Estimates from a network trained on simulations for known or invented materials (not calculations):

Q: What does ML-r2SCAN give for Y3Cu4Al4 in Immm?
A: The daylight through a 10 nm film is 36.5 %.

Task: estimate the ML-r2SCAN result for NaNbO3 (sodium niobate) in Pnma (at T = 300 K).
Answer: tunnelling percent of conductivity 28.2